ML estimates for real and hypothetical materials.

Q: What does ML-r²SCAN+rVV10 give for the (100) surface of Y4As2Se3 (space group Cc) (from the bulk band edges)?
A: The valence band maximum below the vacuum level is 4.74 eV.

Q: What does ML-r2SCAN meta-GGA give for a neutral copper vacancy in SnCu2K2Te4 (space group P-1, #2) (copper-rich environment)?
A: The defect formation energy is 0.27 eV.